Machine-learning estimates for real and hypothetical materials.

Calculations on NbTi$_{4}$O$_{5}$ [P4/mmm, #123] with ML-r2SCAN yield a predicted bandgap energy of 0.0 eV.
Calculations on LaLiSiO$_{4}$ [P2$_{1}$/c, #14] with ML-r2SCANh yield a predicted bandgap energy of 6.3 eV.